Compound & Symmetry & Case & Method & Remark & Result \\
\hline
CuNiFeSnO5 & Pmn21 & - & ML-r2SCAN+U & - & bulk modulus 163 GPa \\
amorphous SiO2/HfO2 with a mixed-oxide dipole layer (75% Pm, 25% Cs) & - & - & ML-r²SCAN & a learned potential made the glass; this method failed a lab check; the HfO2 is largely crystalline & V_th shift -0.868 V \\
1L h-BN supported on Ag(100) & - & - & ML-r2SCAN+rVV10 & - & ideal work of separation (unrelaxed) 0.39 J/m² \\
Zr0.9Mg0.1O1.9 in contact with SiGe & - & - & ML-r2SCAN with hybrid band edges & a learned potential made the glass; this method failed a lab check & band offset CBM(Zr0.9Mg0.1O1.9) − CBM(SiGe) 1.60 eV \\
Cs2Hg(SO4)2 & #166 & - & ML-r²SCAN & - & CBM effective mass 0.86 m_0 \\
Co(0001) in contact with delafossite-structured CuAlO2(01−12) & - & - & ML-r2SCAN+rVV10 with HSE06 band edges & - & electron barrier height 1.79 eV \\
Zn3Fe3Cu2Pt4Rh4 & #156 & - & ML-r²SCAN & - & formation energy -0.30 eV atom⁻¹ \\
P2/c InTaO4(010) on F-43m BP(100), fit 2 & - & - & ML-r2SCAN+rVV10 with HSE06 band edges & - & band offset VBM(InTaO4) − VBM(BP) -3.61 eV \\
non-crystalline hafnium zirconium silicon tantalum oxide (Zr/(Hf+Zr+Si+Ta) = 0.09, Si/(Hf+Zr+Si+Ta) = 0.07, Ta/(Hf+Zr+Si+Ta) = 0.05) & - & - & ML-r2SCAN+rVV10 & a learned potential made the glass & gravimetric density 8.60 g/cm³ \\
largely disordered Ca3Ni gate on HfO2 & - & - & ML-r²SCAN & a learned potential made the glass & work of separation W_sep without relaxation 3.14 J/m² \\
ScCo/Si(110) contact, with S segregation & - & - & ML-r²SCAN & - & interfacial energy per unit area (γ_int) -0.53 J/m² \\
Na3NpH8 & #139 & - & ML-r2SCAN+U & - & predicted E_gap 1.48 eV \\
non-crystalline Ge–Te–Se–S (20 at.% Ge, 13 at.% Te, 32 at.% Se and 35 at.% S) & - & - & ML-r2SCAN+rVV10 & a learned potential made the glass & energy of formation from the elements -0.11 eV atom⁻¹ \\
non-crystalline tellurium hafnium oxide (Te0.69Hf0.31O2) & - & - & ML-r2SCAN with HSE06's shift & a learned potential made the glass; this method failed a lab check & predicted Tauc gap 3.74 eV \\
NbIr on H-terminated diamond(110) & - & - & ML-r²SCAN & - & interfacial energy per unit area (γ_int) 1.60 J/m² \\
Rh2TiGa (1 1 2) surface & #139 & - & an ML model of the study of adsorption in HSE06 (starting from r2SCAN's structures) & - & HSE06 adsorption energy of N -0.27 eV \\
SrCu2GeS4 & #154 & germanium-site gallium, at the allowed chemical potentials that minimize its formation energy & ML-r2SCAN with HSE06 band edges & further charges may be stable & defect formation energy at mid-gap -0.13 eV \\
Co8Ag21Te19Au2 & #156 & - & ML-r2SCAN+rVV10 & - & plasma frequency 1.47 eV \\
Mg30CrVO32 & P4/mmm & - & ML-r2SCAN+U & without LO-TO splitting & highest Γ-point phonon frequency 663 cm^-1 \\
AgMg(110) in contact with rock salt-structured CaO(110) & - & - & ML-r2SCAN+rVV10 & this method failed a lab check & work of separation (WoS) 1.46 J/m² \\
amorphous Si95Co5 oxynitride with 6% N & - & - & ML-r²SCAN & a learned potential made the glass & zero-frequency dielectric constant 4.17 \\
TiMoGe4 & C2/m & - & ML-r²SCAN & - & plasma frequency 4.65 eV \\
Ba3Ge2S7 & #14 & - & ML-r2SCAN+rVV10 & - & shear modulus 17.1 GPa \\
LaWO4Br & #8 & - & ML-r²SCAN & - & CBM effective mass 1.96 m_0 \\
Nb4US8 & #194 & paired Nb-on-U and U-on-Nb antisites, charge: 0 & ML-r²SCAN & - & close anti-site pair energy 2.63 eV \\
Mn2S (0 0 1) surface & #12 & - & ML-RPBE & - & energy of oxygen adsorption with the revised Perdew–Burke–Ernzerhof (RPBE) functional 0.00 eV \\
La2ZnPdO6 (1 1 -3) surface & #14 & - & ML-r²SCAN & - & E_surf 1.35 J/m² \\
Zr3MoN6 & #36 & at T = 300 K & ML-r²SCAN & - & κ_lat without phonon-isotope scattering 6.8 W/(m·K) \\
TlIn7As8S32 & #81 & - & ML-HSE06+D3 & - & formation energy -0.27 eV atom⁻¹ \\
Cr4GaCo6IrPt5 & #2 & - & ML-r²SCAN & - & bulk modulus 187 GPa \\
ordered Mg0.75Cd0.25Se & #115 & native selenium interstitial, at the allowed chemical potentials that minimize its formation energy & ML-r2SCAN+rVV10 with HSE06 band edges & further charges may be stable & defect formation energy at mid-gap 1.39 eV \\
film of YOF(0001) (R-3m) on Er2O2Se(01-11) (P-3m1) & - & - & ML-r2SCAN+rVV10 & this method failed a lab check & work of interfacial separation 1.08 J/m² \\